Estimates for ideal, clean interfaces

Rh(100) (Fm-3m)/ZnTe(100) (F-43m) interface
functional: ML-estimated r²SCAN+rVV10
remark: this method failed a lab check: work of separation
work of separation: 2.62 J/m²

Pm-3m LiTl(110) on Pm-3m PdCu3(110)
functional: ML-estimated r²SCAN+rVV10
work of separation: 2.31 J/m²

Pb(001) on In2O3(0001) (corundum structure)
functional: ML-estimated r²SCAN+rVV10
remark: this method failed a lab check: a work of adhesion's change between two substrates
work of separation: 1.01 J/m²

Li(110) on top of C49-structured TiSi₂(111)
functional: ML-estimated r²SCAN+rVV10
remark: this method has passed no lab check, and failed one on pairs that react
work of separation: 1.94 J/m²

TaB(111) (Cmcm)/TaS₂(0001) (P6₃/mmc) interface
functional: ML-estimated r²SCAN+rVV10
work of separation: 1.85 J/m²

MgAu(111) (Pm-3m)/InS(100) (Pnnm) interface
functional: ML-estimated r²SCAN+rVV10
remark: this method failed a lab check: work of separation
work of separation: 1.06 J/m²

TaB(010) (Cmcm)/CuAl(10-1) (C2/m) interface
functional: ML-estimated r²SCAN+rVV10
work of separation: 4.13 J/m²

P-6m2 ZrTe(10-11) on P63/mmc Tb(0001)
functional: ML-estimated r²SCAN+rVV10
work of separation: 2.36 J/m²

W₂C(111) (Pbcn)/YB₄(001) (P4/mbm) interface
functional: ML-estimated r²SCAN+rVV10
work of separation: 4.71 J/m²

MgAg(110) (Pm-3m)/Pd(110) (Fm-3m) interface
functional: ML-estimated r²SCAN+rVV10
work of separation: 3.56 J/m²

Cu(111) on top of KBr(110)
functional: ML-estimated r²SCAN+rVV10
remark: this method failed a lab check: a work of adhesion's change between two substrates
work of separation: 0.44 J/m²

Pnma Ni3B(011) on Fm-3m LaN(100)
functional: ML-estimated r²SCAN+rVV10
remark: this method failed a lab check: work of separation
work of separation: 2.45 J/m²

TaNi₃(010) (Pmmn)/BaTiO₃(210) (P4mm) interface
functional: ML-estimated r²SCAN+rVV10
remark: this method failed a lab check: work of separation
work of separation: 2.62 J/m²

B(01-12) (R-3m)/BaSiF₆(10-10) (R-3m) interface
functional: ML-estimated r²SCAN+rVV10
work of separation: 0.66 J/m²

Zn(0001) on top of corundum-structured In₂O₃(01−12)
functional: ML-estimated r²SCAN+rVV10
remark: this method failed a lab check: a work of adhesion's change between two substrates
work of separation: 1.2 J/m²

Pb(001) on top of ZrSi₂(001)
functional: ML-estimated r²SCAN+rVV10
remark: this method has passed no lab check, and failed one on pairs that react
work of separation: 1.17 J/m²

P63/mmc Mg(0001) on C2/c CaGa4O7(100)
functional: ML-estimated r²SCAN+rVV10
remark: this method failed a lab check: work of separation
work of separation: 1.83 J/m²

CdF₂(111) (Fm-3m)/LiBr(100) (Fm-3m) interface
functional: ML-estimated r²SCAN+rVV10
work of separation: 0.4 J/m²

I41md NbP(101) on Pnma ZrPtGe(001)
functional: ML-estimated r²SCAN+rVV10
work of separation: 3.3 J/m²

V₂B₃(010) (Cmcm)/TaN(100) (Fm-3m) interface
functional: ML-estimated r²SCAN+rVV10
work of separation: 6.03 J/m²

YB₁₂(111) (Fm-3m)/InSb(111)A (F-43m) interface
functional: ML-estimated r²SCAN+rVV10
remark: this method failed a lab check: work of separation
work of separation: 1.74 J/m²

Fd-3m ZrW2(110) on Im-3m Cr(110)
functional: ML-estimated r²SCAN+rVV10
work of separation: 4.61 J/m²

InGaO₃(10-10) (P6₃/mmc)/CdS(10-10) (P6₃mc) interface
functional: ML-estimated r²SCAN+rVV10
work of separation: 0.71 J/m²

ScAs(100) (Fm-3m)/CdSe(100) (F-43m) interface
functional: ML-estimated r²SCAN+rVV10
remark: this method failed a lab check: work of separation
work of separation: 0.51 J/m²

Ag₂SiS₃(10-1) (P2₁/c)/InGaO₃(0001) (P6₃/mmc) interface
functional: ML-estimated r²SCAN+rVV10
work of separation: 0.78 J/m²

Ni(001) on top of MgSiN₂(100)
functional: ML-estimated r²SCAN+rVV10
remark: this method failed its lab check
work of separation: 2.62 J/m²

Fd-3m ZrMo2(100) on Cmmm BiTi8O7(010)
functional: ML-estimated r²SCAN+rVV10
work of separation: 2.63 J/m²

P213 PdGa(110) on I41/amd Sn(110)
functional: ML-estimated r²SCAN+rVV10
work of separation: 2.09 J/m²

Ir₃Si(110) (I4/mcm)/ZrRu(110) (Pm-3m) interface
functional: ML-estimated r²SCAN+rVV10
work of separation: 5.62 J/m²

Al₃Sc(111) on top of RuSi(110)
functional: ML-estimated r²SCAN+rVV10
remark: this method has passed no lab check, and failed one on pairs that react
work of separation: 2.98 J/m²

BaZrO₃(110) (Pm-3m)/Cu₂ZnSiTe₄(110) (I-42m) interface
functional: ML-estimated r²SCAN+rVV10
work of separation: 0.82 J/m²

Ca(001) on top of B-terminated ReB₂(0001)
functional: ML-estimated r²SCAN+rVV10
remark: this method has passed no lab check, and failed one on pairs that react
work of separation: 2.72 J/m²